Properties predicted by machine learning for known or invented materials

ML-r2SCAN+rVV10 with HSE06 band edges run on Bi2MoO6(100) deposited on NdNbO4(010) (remark: 4f levels left out) finished: valence offset (film less substrate) = 0.6 eV
ML-r2SCAN run on amorphous Fe58Ni24B18 (remark: a learned potential made the glass) finished: density = 7.7 g/cm³
ML-r2SCAN run on Ir3Mn electrode on a-SiO2 (remark: a learned potential made the glass) finished: unrelaxed work of separation = 0.7 J/m²
ML-r2SCAN on a learned potential's paths run on cubic dimagnesium germanide in Fm-3m, diffusion of interstitial germanium, path: the easiest finished: migration barrier = 1.3 eV
ML-r2SCAN+rVV10 with HSE06 band edges run on SrNiF6(11-20) deposited on RuSe2(100) finished: valence offset (film less substrate) = -2.6 eV
ML-HSE06 run on triclinic Hf8O15(1-11) surface in P-1, from the bulk band edges finished: ionization energy = 3.8 eV
ML-HSE06 run on Sr2AlNbO6 in Fm-3m finished: electronic permittivity = 4.1
ML-r2SCAN+rVV10 with HSE06 band edges run on LaCuO2(01-12) deposited on GaSe(0001) (P6_3/mmc) finished: valence offset (film less substrate) = 0.1 eV
ML-r2SCAN+rVV10 run on P6322 BaAl2O4(0001) on P63/mmc Na3As(10-10) (remark: this method failed a lab check) finished: work of separation = 1.3 J/m²
ML-HSE06 run on triclinic C15H18N2O2 in P1 finished: predicted band gap = 4.4 eV
ML-r2SCAN with hybrid band edges run on a-Al2Hf2O7 on a MoSe2 monolayer substrate (remark: a learned potential made the glass; this method failed a lab check) finished: electron barrier = 1.9 eV
ML-HSE06 run on Ga5Si14Sb81 glass (remark: a learned potential made the glass) finished: predicted gap without tail states = 1.3 eV